Estimates from a network trained on simulations for known or invented materials.

Calculations on CdTe(110) with a Bi2Ir2O7(111) overlayer with ML-r2SCAN+rVV10 with HSE06 band edges (remark: this method failed a lab check) yield a barrier height Φ_Bn of 0.30 eV.

Calculations on SnTiPb3CaTe6 (P3m1, #156) with ML-HSE06 yield an estimated energy band gap of 0.72 eV.

Calculations on NaSbO3/Sr0.5Pb0.5Hf0.5Ge0.5O3 on LSAT(001) with an ML model of a dielectric-dependent hybrid + spin-orbit coupling (remark: this method failed a lab check) yield a CBM of Sr0.5Pb0.5Hf0.5Ge0.5O3 relative to NaSbO3 of 2.30 eV.

Calculations on the point defect Y_Ga in GaLiY2Se5 (Cmc2_1, #36) (in the growth limit that most favours this defect) with ML-r2SCAN+rVV10 with HSE06 band edges (remark: further charges may be stable) yield a defect formation energy at mid-gap of 0.90 eV.

Calculations on the point defect Ag_Zn in ZnAg2SiTe4 (I-4, #82) with ML-r2SCAN+rVV10 with HSE06 band edges (remark: further charges may be stable) yield an acceptor ionization energy (0/-) of 0.05 eV.

Calculations on a MoTa4C4(001) slab (I4/m, #87) with an ML model of the study of adsorption in HSE06 (starting from r2SCAN's structures) yield a CO adsorption energy (HSE06) of -2.00 eV.

Calculations on the SrHfO3/NaTaO3 interface, coherently strained to (001)-oriented BaTi0.5Ge0.5O3 with an ML model of a dielectric-dependent hybrid + spin-orbit coupling (remark: this method failed a lab check) yield a VBM of SrHfO3 relative to NaTaO3 of -0.17 eV.

With ML-r2SCAN+rVV10, we obtain for Ba2PCl (R-3m) an estimated energy band gap of 1.37 eV.

Calculations on Cu3CoLa4 (P4/mmm, #123) with ML-r2SCAN yield an estimated energy band gap of 0.00 eV.

Calculations on SrLaCaPO6 (P21) with ML-r2SCAN yield an estimated energy band gap of 4.93 eV.

Calculations on Sn2GaSb (I-42d, #122) with ML-PBEsol yield an estimated energy band gap of 0.00 eV.

Calculations on the Y_In–In_Y double antisite in In2Y2La (I4/mmm, #139) (charge: 0) with ML-r2SCAN yield a swap energy ΔE_swap for two nearby atoms of 1.61 eV.

With ML-r2SCAN+rVV10, we obtain for amorphous W-In-Si-Al-O (cation ratio W:In:Si:Al = 33:33:21:13) (remark: a learned potential made the glass) a formation energy E_f of -2.36 eV per atom.

With ML-HSE06, we obtain for a SnSr2As6Se4S8(10-1) slab (P1, #1) (from the bulk band edges) an ionization energy of 5.61 eV.

Calculations on a solid solution of chlorine in silver at a temperature of 600 K with ML-r2SCAN yield a GB segregation free energy of -0.49 eV.

Calculations on the AlAsSb (Sb content 81.25%)/CdMgTe (Cd content 56.25%) interface, coherently strained to (001)-oriented GaSb with ML-HSE06 + spin-orbit coupling (remark: this method failed a lab check) yield a VBM of AlAs0.1875Sb0.8125 relative to Cd0.5625Mg0.4375Te of 0.49 eV.

With ML-r2SCAN, we obtain for amorphous Si83Gd13Sn4 oxide (remark: a learned potential made the glass) an energy of formation of -2.93 eV per atom.

With ML-r2SCAN+rVV10, we obtain for the (103) surface of BiY2O2 (I4/mmm) a surface energy σ of 1.02 J/m^2.

Calculations on CaK6S4 (P6_3mc, #186) with ML-r2SCAN+rVV10 yield an effective mass (holes) of 7.7 m₀.

Calculations on As6O6S2 (P-1) with ML-r2SCAN yield a formation energy from the elements of -0.86 eV per atom.

With ML-r2SCAN, we obtain for ordered Li3Mg3Ga0.5Al0.5P4 (F-43m, #216) (remark: without LO-TO splitting) a maximum zone-center phonon frequency (no LO-TO splitting) of 435 1/cm.

Calculations on ZrTeS (Fdd2) with ML-r2SCAN+rVV10 yield a bulk modulus of 36.2 GPa.

With ML-r2SCAN, we obtain for HgK4F5 (I4, #79) a CBM effective mass of 4.7 m₀.

Calculations on ScRh4Zn3 (R-3m) with ML-r2SCAN yield a G of 74 GPa.